Machine-learning estimates, not calculations

compound  functional  remark  work of separation W$_{sep}$ [J/m²]
P4/mbm Nb3B2(111) on P63/mmc Ti3SiC2(0001)  estimated r²SCAN+rVV10  -  4.72
F-43m Li2AgSb(110) on I-42d AgInS2(110)  estimated r²SCAN+rVV10  -  0.91
Im-3m Ir3Ge7(100) on Pnnm RuSb2(010)  estimated r²SCAN+rVV10  this method failed a lab check: work of separation  2.3
ThO$_{2}$(110)/SrS(100) interface  estimated r²SCAN+rVV10  -  0.58
TiSi$_{2}$(111) (Fddd)/BeS(110) interface  estimated r²SCAN+rVV10  this method failed a lab check: work of separation  0.51
SrTiO$_{3}$(100)/ZnSe(110) interface  estimated r²SCAN+rVV10  -  0.58
Nb$_{3}$S$_{4}$(10$\bar{1}$0)/ScVO$_{4}$(101) interface  estimated r²SCAN+rVV10  this method failed a lab check: work of separation  1.63
ZrRu(100)/HfSiO$_{4}$(110) interface  estimated r²SCAN+rVV10  this method failed a lab check: work of separation  2.03
P-62m TaN(10-11) on I41/a AgTcO4(001)  estimated r²SCAN+rVV10  this method failed a lab check: work of separation  2.61
Pnma Cr3C2(001) on Pm-3m ScRh3(100)  estimated r²SCAN+rVV10  -  5.64
Nb$_{2}$GaC(0001)/hexagonal CdSe(10$\bar{1}$0) interface  estimated r²SCAN+rVV10  this method failed a lab check: work of separation  2.22
Fd-3m YIr2(110) on Pm-3m HfIr3(110)  estimated r²SCAN+rVV10  -  5.61